| Compound | Space group | Method | Predicted band gap [eV] |
|---|---|---|---|
| monoclinic O$_{4}$PRh | C2/m, No. 12 | ML-DD-r²SCANH with spin-orbit coupling | 3.83 |
| tetragonal Ca$_{2}$S$_{4}$Si | I$\bar{4}$2d, No. 122 | ML-DFT-HSE06 | 4.14 |
| orthorhombic InSe$_{8}$Ti$_{2}$V$_{2}$ | Imm2, No. 44 | ML-DFT-HSE06 | 0.82 |
| monoclinic Cl$_{2}$HMg | C2/m, No. 12 | ML-DFT-HSE06 | 7.12 |
| rhombohedral Ca$_{2}$CdNb$_{14}$O$_{48}$Zr$_{5}$ | R3m, No. 160 | ML-DFT-HSE06 | 4.41 |
| La(BF4)3 | Fm-3c | ML-DFT-HSE06 | 9.59 |
| Li3Tc2O8F | Pnma | ML-DFT-HSE06 | 4.74 |
| BaCuVO4 | P21 | ML-DFT-HSE06 | 3.41 |
| rhombohedral O$_{12}$Rb$_{4}$Zr$_{5}$ | R$\bar{3}$, No. 148 | ML-DD-r²SCANH with spin-orbit coupling | 6.73 |
| MgTeO4 | P2/c | ML-GW (G0W0 from r²SCAN) | 4.58 |
| hexagonal Be$_{3}$C$_{3}$F$_{2}$K$_{2}$O$_{9}$ | P6$_{3}$/mmc, No. 194 | ML-DFT-HSE06 | 7.19 |
| BiSnPtIr<sub>2</sub>Hf<sub>2</sub>ScTe | Imm2 | ML-DFT-HSE06 | 0.94 |